ML estimates for real and hypothetical materials (not simulated directly).

When NdAs3O9 (Cc) is calculated with ML-r2SCAN shifted to the HSE06 gap, the long-wavelength limit of the optical refractive index n_∞ is 1.70.

We ran ML-r2SCAN+rVV10 shifted to the HSE06 gap on SbPH8 (P2_1/m) and found that its long-wavelength limit of the optical refractive index n_∞ is 1.87.

We ran ML-r2SCAN shifted to the HSE06 gap on BaGaF5 (P-1) and found that its long-wavelength limit of the optical refractive index n_∞ is 1.503.

We ran ML-r2SCAN shifted to the HSE06 gap on BaRuOF4 (Pbcm) and found that its long-wavelength limit of the optical refractive index n_∞ is 2.35.

When AlHfTaO6 (P-31c) is calculated with ML-r2SCAN shifted to the HSE06 gap, the long-wavelength limit of the optical refractive index n_∞ is 2.06.

We ran ML-r2SCAN+rVV10 shifted to the HSE06 gap on Sn5H6O6U (P2_1/c) and found that its long-wavelength limit of the optical refractive index n_∞ is 2.14.

When GaNbO4 (C2/m) is calculated with ML-r2SCAN shifted to the HSE06 gap, the long-wavelength limit of the optical refractive index n_∞ is 2.01.

We ran ML-r2SCAN+rVV10 shifted to the HSE06 gap on AlAs3S5BrF3 (P-1) and found that its long-wavelength limit of the optical refractive index n_∞ is 2.18.

When Cu2LiScCl6 (R3) is calculated with ML-r2SCAN+U shifted to the HSE06 gap, the long-wavelength limit of the optical refractive index n_∞ is 1.93.

When Hg2WSe4 (I-42m) is calculated with ML-r2SCAN shifted to the HSE06 gap, the long-wavelength limit of the optical refractive index n_∞ is 2.98.

We ran ML-r2SCAN+U+rVV10 shifted to the HSE06 gap on YNiCl6 (C2) and found that its long-wavelength limit of the optical refractive index n_∞ is 2.16.

We ran ML-r2SCAN+U shifted to the HSE06 gap on BaSn6O11 (Cmc2_1) and found that its long-wavelength limit of the optical refractive index n_∞ is 2.13.

We ran ML-r2SCAN shifted to the HSE06 gap on Ra2PuPoO6 (C2/m) and found that its long-wavelength limit of the optical refractive index n_∞ is 2.20.

When Sr3BRhO6 (R-3c) is calculated with ML-r2SCAN shifted to the HSE06 gap, the long-wavelength limit of the optical refractive index n_∞ is 1.98.

We ran ML-r2SCAN+rVV10 shifted to the HSE06 gap on RbKThCl6 (P-31c) and found that its long-wavelength limit of the optical refractive index n_∞ is 1.592.

We ran ML-r2SCAN+rVV10 shifted to the HSE06 gap on AsTeCl (R3m) and found that its long-wavelength limit of the optical refractive index n_∞ is 3.39.